Surrogate-model predictions

ML-HSE06 gives interstitial K next to interstitial O in monoclinic HfO2 (remark: shallow levels aren't counted) a transition level below conduction band (+1/-1) of 3.55 eV.